These calculated values have been blurred a little, so none is exact.

Checked the approximate r²SCAN (VASP, relaxed) segregation energy relative to the bulk for Ge-site Se at the junction of amorphous Ti0.50Ge0.50 with Ge (sample no. 1, layer 2, site no. 3, local environment: 1 Ti, 4 Ge) and got -1.85 eV.
For the work of adhesion W_ad for rigid separation of crystalline V3Ag/a-Al2O3, with 7 O/nm² at the interface (remark: a learned potential made the glass), approximate r2SCAN yields 1.20 J/m2.
For the energy of segregation to the interface from within GaAs for interstitial F at the AlAs/GaAs(001) interface (1.56 × 10¹⁴ atoms per square centimeter), the approximate HSE06 value is about -0.71 eV.
Checked the approximate r2SCAN highest transition-state energy among solute hops for diffusion of the Y_Hf-v_Hf complex in polar orthorhombic hafnia (Pca21, net charge -5) (remark: The r2SCAN search in the smaller supercell gave a path whose top lies 0.7 eV above this path's highest saddle in that same cell; The guest and the vacancy have formal charges of one sign, so they may repel, and be kept together only by the definition) and got about 2.57 eV.
For Mg on Si's site next to N on O's site in α-quartz SiO2 (P3221) (remark: Mg_Si–N_O can rearrange into a lower defect; the host may rearrange around Mg_Si(0)), the binding energy ((Mg_Si-N_O)^• from Mg_Si^× + N_O^•, positive = bound) expected from approximate r2SCAN is about 3.65 eV.
Applied to Fd-3m ZnAl2O4(100) on I4/mmm Ba2ZnN2(001), approximate r²SCAN+rVV10 with HSE06 band edges gives the E_v(ZnAl2O4) - E_v(Ba2ZnN2) as -4.47 eV.
The work of adhesion W_ad for rigid separation obtained with approximate r2SCAN for crystalline Zr3TaN4/a-ZrO2, with 7 O/nm² at the interface (remark: a learned potential made the glass) is about 5.1 J/m2.
We report the approximate r²SCAN+rVV10 with HSE06 band edges E_v(ZnS) - E_v(Zr2N2S) for a hexagonal ZnS (10-10) [4H polytype]/β-Zr2N2S (10-10) stack as about -0.97 eV.
For an Y3Si5 contact on BAs (001) (remark: this method failed a lab check: a barrier's change between two contacts on one III–V crystal; this method failed a lab check: a barrier's change between two nitrides or other such compounds on Si or Ge), approximate r²SCAN with HSE06 band edges gives the p-type barrier height as -0.1 eV.
Approximate r²SCAN+rVV10 with HSE06 band edges E_c(HfSeS) - E_c(InSe) for the 2D heterostructure HfSeS/InSe: -0.71 eV.
For the binding energy (neutral defects, positive = bound) for substitutional nitrogen complexed with substitutional boron in diamond-cubic germanium, the approximate HSE06 value is 0.28 eV.
With approximate HSE06, the three-dimensional migration energy for Co migration by the interstitial mechanism in Cu2O (Pn-3m, cuprite, charge 0, unpaired electrons: 3) (remark: The search reached its limit of time before it had tried every likely hop, so a lower path is likelier than usual; Not every hop of the path was converged in the final supercell) is about 0.78 eV.
Approximate r²SCAN+rVV10 with HSE06 band edges n-type barrier height for the tetragonal Mo5Si3 (110)/cubic HfO2 (110) interface (remark: this method failed a lab check: a barrier's change between two metals on one substrate): about 1.59 eV.
For the (−/2−) thermodynamic transition level below the conduction band edge for Ca on Zr's site next to Ta on Zr's site in monoclinic ZrO2 (P21/c), the approximate HSE06 value is 0.24 eV.
